Note: every value here is a machine-learned estimate of the named method's result; none was calculated or measured. Some random noise has been added.

We consider one Li atom in an interstitial position held at a vacant site bordered by three Mg in substitutional positions in germanium (remark: all defects neutral), for which the ML-HSE06 interstitial trapping energy is 1.47 eV.
The predicted sequential binding energy (energy with which the preformed neutral cluster holds one further neutral interstitial) for an interstitial Cl atom trapped by a vacancy whose nearest neighbours include one N in germanium, using ML-HSE06, is about 3.4 eV.
When a vacancy whose nearest neighbours include three In in germanium with the Pt interstitial attached (remark: all defects neutral) is treated with ML-HSE06, the stepwise interstitial binding energy is 2.19 eV.
The entry for Fe on a host lattice site next to vanadium at an interstitial site in Ge (Fd-3m) records the ML-HSE06 binding energy (drop in energy from two distant neutral defects to one neutral pair) as 2.6 eV.
Question: For the Ba_Si substitutional defect adjacent to the Ag interstitial in SiGe, ordered as zinc blende (the real alloy is random), what is the binding energy (cost of moving the two defects far apart, all species neutral) in ML-HSE06? Answer: 2.5 eV.
Entry for the W_i defect attached to a vacancy with one Bi on neighbouring lattice sites in germanium: ML-HSE06 interstitial trapping energy (energy before capture minus energy after, neutral charge states throughout) = 2.47 eV.
System: a complex of one vacancy and one Al and two Bi on adjoining lattice sites in Si; functional: ML-HSE06; overall cluster binding energy (all species neutral, positive when more stable than the fully separated parts): 4.8 eV.
With exchange and correlation described by ML-HSE06, the binding energy (separated minus paired, all defects neutral) for the Co_Ge substitutional defect and vanadium on the Ge sublattice on neighbouring sites in SiGe, ordered as zinc blende (the real alloy is random) is 1.59 eV.
According to ML-HSE06, the pair binding energy (neutral charge states, negative if unbound) for the Ni_i defect directly beside one S atom in place of a host Si atom in silicon equals about 1.0 eV.
We report the ML-HSE06 binding energy for the Zn-on-Ge substitution as a nearest neighbour of the Na_Si substitutional defect in SiGe (F-43m) (remark: all defects neutral) as about 1.7 eV.
The entry for a pair of adjacent defects in silicon comprising the Mo-on-Si substitution and the C_Si substitutional defect records the ML-HSE06 binding energy (cost of moving the two defects far apart, all species neutral) as 1.4 eV.
Question: For one Zn atom in an interstitial position and substitutional Ti on the Si site side by side in Si (Fd-3m) (remark: all defects neutral), what is the binding energy in ML-HSE06? Answer: 3.0 eV.
For Ga on a host lattice site adjacent to a single Hf interstitial in Ge (Fd-3m), we find the ML-HSE06 neutral complex binding energy to be 1.4 eV.
